Fr2NaKCl6 in Fm-3m, #225
functional: ML-r2SCAN+U+rVV10
average electron effective mass: 2.4 m₀

Mg4B6O13 in I-43m
functional: ML-r²SCAN
average electron effective mass: 0.6 m₀